Surrogate-model predictions

ML-predicted r2SCAN+rVV10 run on SrZrO3(110) [Pm-3m] on Mg2Sn(111) [Fm-3m] finished: work of separation = 0.99 J/m²
ML-predicted r2SCAN+rVV10 run on P42/mnm IrO2(101) on C2/c Ba2ZnO3(001) (remark: this method failed a lab check: work of separation) finished: work of separation = 1.57 J/m²